Estimates, from a fitted model

Columns: ML-estimated band gap [electronvolts]; ML-estimated thermal conductivity [W/(m K)]
MgMn0.06Zn2Cd0.94Te4 = 2.2 2.29
In0.06TePb0.94 = 0.35 1.56
Cs2SrTa2O7 [#139] = 3.8 1.42
Ti0.7Mo0.3S2 = 0.52 5.3
Cs0.59Rb0.41SnI3 = 1.4 0.294
Sm4Te0.3Se2.7O4 = 1.9 1.95
BaCaSi = 1.0 1.31
Zr0.96Hf0.04W2O8 = 4.0 4.03